Estimated by a model fitted to DFT

The +2 state of interstitial C atoms in GeO2 (rutile) was studied in ML-estimated HSE06, where its long-range migration barrier equals 1.51 eV.
Within ML-predicted HSE06, substitutional Ge on the La site as a nearest neighbour of a single N interstitial in hexagonal La2O3 (P-3m1) (remark: shallow levels aren't counted) is found to have a transition level above valence band (+4/+3) of 1.45 eV.
Nb on Y moving with a neighbouring V_Y in the -1 charge state in YOF (rhombohedral) was studied in ML-predicted r2SCAN, where its hopping barrier for long-range diffusion equals 3.43 eV.
Interstitial W carrying total charge +1 in zinc-blende ZnS was studied in estimated HSE06, where its activation energy for migration equals 0.87 eV.
Titanium substituting for indium paired with a vacant gallium site in InGaZnO4 (P2/m) (an ordered alloy) was studied in ML-estimated HSE06, where its binding energy of the +2 complex equals 0.27 eV.
Within estimated HSE06, W on the Ga site next to substitutional Y on the Ga sublattice in wurtzite GaN (P63mc) (remark: shallow levels aren't counted) is found to have a transition level above valence band (+2/+1) of 1.88 eV.
Within surrogate HSE06, Sn at a Si site beside substitutional P on the Si sublattice in beta-Si3N4 is found to have a binding energy in the neutral charge state of 0.45 eV.
Within estimated HSE06, a N atom occupying an O site paired with a N atom at an interstitial site in baddeleyite-type HfO2 (remark: shallow levels aren't counted) is found to have a transition level above valence band (+6/+4) of 0.53 eV.
The Ni interstitial and a single K atom replacing Al side by side in α-Al2O3 was studied in ML-estimated HSE06, where its binding energy, neutral complex from neutral partners equals 6.3 eV.
The nearest-neighbour pair of C occupying one O site and Be substituting for Zn in wurtzite ZnO was studied in surrogate HSE06 (remark: shallow levels aren't counted), where its 0/-1 ionization level above the VBM equals 2.07 eV.
Zirconium migration by the vacancy mechanism in Pt (Fm-3m) (fcc, on Pt's site, paired with a vacancy of Pt) was studied in ML-r2SCAN, where its hopping barrier for long-range diffusion equals 1.53 eV.
An Al_Ti substitution next to selenium replacing an oxygen atom in anatase TiO2 was studied in ML-HSE06, where its binding energy (positive if they attract) (Al_Ti(-1) + Se_O(+4) → Al_Ti–Se_O(+3)) equals 1.28 eV.
Within ML-estimated HSE06, a complex of substitutional calcium on the aluminum sublattice and a nitrogen interstitial in wurtzite AlN is found to have a binding energy (positive if they attract) (Ca_Al(-1) + N_i(0) → Ca_Al–N_i(-1)) of 0.52 eV.
Hafnium in place of one oxygen atom next to magnesium at a hafnium site in Hf0.5Zr0.5O2 in hafnia's polar orthorhombic form, with Hf and Zr in alternate (001) planes was studied in ML-estimated HSE06, where its complex binding energy with E_F at the host's own trapped hole's level equals 1.8 eV.
Within ML-estimated HSE06, the C_N-Li_B complex in h-BN (P63/mmc) is found to have a pair binding energy (C_N(0) + Li_B(-1) → C_N–Li_B(-1)) of 1.2 eV.
A complex of Hf in place of one Ga atom and an O atom occupying an As site in zinc-blende GaAs (F-43m) was studied in surrogate HSE06, where its stabilization energy of the pair in Hf_Ga(+1) + O_As(-1) → Hf_Ga–O_As(0) equals 1.18 eV.
Interstitial gold diffusion in GaP (F-43m) (zinc-blende, charge -1) was studied in estimated r2SCAN, where its energy barrier for diffusion (excluding formation) equals 0.7 eV.
Within ML-estimated HSE06, migration of interstitial P in BeO (P63mc) (wurtzite, charge +3) is found to have a migration barrier of 2.32 eV.
The 1NN complex of Be at a site normally held by Zn with one B atom in place of a host Zn atom in zinc-blende ZnSe was studied in ML-predicted HSE06, where its binding energy (positive if they attract) (Fermi level at mid-gap) equals 0.07 eV.
The Cu_i defect and one O atom in an interstitial position side by side in silicon was studied in ML-predicted HSE06, where its complex binding energy with E_F at mid-gap equals 0.28 eV.
The nearest-neighbour pair of substitutional Se on the P site and Sb on the In sublattice in zinc-blende InP was studied in ML-predicted HSE06, where its complex binding energy for total charge +3 equals -0.99 eV.
Within estimated HSE06, W on the Mo sublattice and the B_Mo substitutional defect on neighbouring sites in bulk 2H-MoS2 (remark: shallow levels aren't counted) is found to have a ε(-2/-3) referenced to the valence band edge of 1.24 eV.
Within estimated HSE06, a nearest-neighbor pair of a Sc_Si substitution and F substituting for O in α-quartz SiO2 (remark: shallow levels aren't counted) is found to have a +1/0 ionization level above the VBM of 0.47 eV.
A nearest-neighbor pair of a N atom at an interstitial site and Zn on the B site in zinc-blende BAs was studied in surrogate HSE06, where its binding energy for all-neutral constituents equals 1.13 eV.
Within surrogate HSE06, boron at a titanium site next to germanium on the strontium site in tetragonal SrTiO3 (remark: shallow levels aren't counted) is found to have a ε(+3/+1) referenced to the valence band edge of 0.56 eV.
Mo_i in charge state +6 in In2O3 (bixbyite) was studied in ML-predicted HSE06, where its migration barrier equals 1.71 eV.
Within ML-r2SCAN, He interstitial in the 0 charge state in zinc-blende AlAs is found to have a migration barrier of 0.93 eV.
Within surrogate HSE06, the Cl_C-Cl_C complex in 4H-SiC is found to have a charge-conserving binding energy for Cl_C(+3) + Cl_C(+3) → Cl_C–Cl_C(+6) of -3.21 eV.
Substitutional O on the Cu sublattice diffusing with a Cu vacancy in Cu (Fm-3m) (fcc) was studied in ML-estimated r2SCAN, where its migration barrier equals 0.69 eV.
Within ML-HSE06, the Sb monovacancy paired with W substituting for Ga at nearest-neighbour distance in zinc-blende GaSb (F-43m) (remark: shallow levels aren't counted) is found to have a charge transition level (+2/0) below the conduction band minimum of 0.74 eV.
Sc on Zr's site next to interstitial H in ZrSiO4 (I41/amd) was studied in estimated HSE06 (remark: shallow levels aren't counted), where its ε(0/-2) − E_V equals 5.18 eV.
Hf_int^+4 in YF3 (Pnma) (orthorhombic) was studied in estimated r2SCAN, where its migration barrier equals 2.25 eV.